Neural-network predictions for known or invented materials (not simulated directly):

| formula | symmetry | case | method | remark | result |
|---|---|---|---|---|---|
| Al2 Co3 Mo5(110) slab | P4/mmm | - | ML-r2SCAN meta-GGA | - | surface energy 2.61 J/m^2 |
| N2 Sn1 Zn1 | I4̄2d | Sb_Sn defect | ML-HSE06 hybrid DFT | further charges may be stable | (+/0) defect level above the top of the valence band 1.11 eV |
| SrRhP | P213 | - | ML-r2SCAN meta-GGA | - | plasma energy 2.46 eV |
| Al₀.₈Sr₀.₁₇Y₀.₀₃Ox glass | - | - | ML-r2SCAN meta-GGA | a learned potential made the glass | formation energy per atom -3.19 eV atom⁻¹ |
| Bi2 Fe1 N1 O3 | P2₁/m | - | ML-r2SCAN+rVV10 | - | K_0 71 GPa |
| Te₀.₅₇Zn₀.₄₃O₁.₅₇ glass | - | - | ML-r2SCAN+rVV10 | a learned potential made the glass | elastic modulus (E) 50.8 GPa |
| single-layer GeS/NiAl (110) | - | - | ML-r2SCAN+rVV10 | - | unrelaxed separation energy per unit area 1.31 J/m^2 |
| InAs–amorphous SnHfO₃ interface | - | - | ML-r2SCAN with hybrid band edges | a learned potential made the glass; this method failed a lab check | conduction band lineup (SnHfO₃ measured from InAs) 1.77 eV |
| SrSeO4 | I41/a | Sr on Se's site | ML-DD-RSH-CAM | further charges may be stable | (0/−) defect level above the top of the valence band 4.05 eV |
| Cu1 Hf1 In1 O1 Se3 | P1̄ | - | ML-r2SCAN+rVV10 | - | modulus of rigidity (G) 27.2 GPa |
| As7 Ge5 Mo2 | P1̄ | - | ML-TASK | - | estimated VBM–CBM gap 0.47 eV |
| Ta₀.₅₄Ti₀.₃₄Si₀.₁₂O₂.₂₇ glass | - | - | ML-r2SCAN meta-GGA | a learned potential made the glass | ε_s 18.3 |
| β-(Al₀.₂₅Ga₀.₇₅)₂O₃/β-AlIn₀.₅Ga₀.₅O₃ heterojunction, coherently strained to (001)-oriented β-AlGaO₃ | - | - | an ML model of a dielectric-dependent hybrid+SOC | this method failed a lab check | conduction band lineup (β-AlIn₀.₅Ga₀.₅O₃ measured from β-Al₀.₅Ga₁.₅O₃) -0.39 eV |
| Ba1 Ge3 O10 Y2 | Cmcm | - | ML-r2SCAN meta-GGA | - | effective mass of electrons 0.43 m₀ |
| Ge1 O5 Ti2(0001) slab | P3̄ | - | ML-r2SCAN meta-GGA | - | F adsorption energy (r2SCAN) 0.55 eV |
| Fe1 Ge2(001) slab | Cmce | - | ML-r2SCAN meta-GGA | - | surface energy 1.17 J/m^2 |
| amorphous Ti51Y39Si10 oxide | - | - | ML-r2SCAN meta-GGA | a learned potential made the glass | estimated E_g including tail states 3.23 eV |
| AuCu3 on GaAs(001) | - | - | ML-r2SCAN with HSE06 band edges | this method failed a lab check | E_c − E_F at the interface 0.72 eV |
| ordered Na₁.₆Li₂.₄PdO₄ | Pbam | - | ML-r2SCAN meta-GGA | - | high-frequency dielectric constant ε_∞ 4.58 |
| AgNbO₃/SrZrO₃ heterojunction, coherently strained to (001)-oriented KNbO₃ | - | - | an ML model of a dielectric-dependent hybrid+SOC | this method failed a lab check | conduction band lineup (SrZrO₃ measured from AgNbO₃) 2.43 eV |
| Nb3Ce3N | Fd-3m | (331) surface | ML-r2SCAN meta-GGA | - | surface energy 1.40 J/m^2 |
| Ca6 Pt1 Sn1 Sr2 | Fm3̄m | - | ML-r2SCAN meta-GGA | - | plasma energy 2.35 eV |
| In8 Mg1 Ti2 | P4/mmm | - | ML-r2SCAN meta-GGA | - | heat of formation -0.14 eV atom⁻¹ |
| Ba1 Mg2 Si1 Zn1 | I4mm | - | ML-r2SCAN meta-GGA | - | heat of formation -0.30 eV atom⁻¹ |
| Bi1 F6 Li1 | R3̄ | - | ML-r2SCAN and HSE06 | - | high-frequency dielectric constant ε_∞ 2.24 |
| Mg3 Mo1 N4 | P1 | - | ML-r2SCAN meta-GGA | - | hole effective mass m_h* 2.29 m₀ |
| Lu1 Mg6 Rb7 S14 U1 | Cmcm | - | ML-r2SCAN+rVV10 | - | effective mass of electrons 15.2 m₀ |
| Hf6 N7 Sc2 Sn1 | I4/mmm | - | ML-r2SCAN meta-GGA | - | estimated VBM–CBM gap 0.00 eV |
| K3 O6 Te2 Tl1 | P3 | - | ML-r2SCAN meta-GGA | - | estimated VBM–CBM gap 3.17 eV |
| Hf1 In1 | R3̄ | - | ML-DFT (PBEsol) | - | K_0 105 GPa |
| ordered K₁.₅Na₀.₅WO₄ | C2/c | - | ML-r2SCAN meta-GGA | - | hole effective mass m_h* 11.0 m₀ |
| InAlAs (In fraction 0.4375)/InP heterojunction, coherently strained to (110)-oriented Hg₀.₃₁₂₅Mg₀.₆₈₇₅Se | - | - | ML-HSE06+SOC | this method failed a lab check | conduction band lineup (InP measured from In₀.₄₃₇₅Al₀.₅₆₂₅As) -0.25 eV |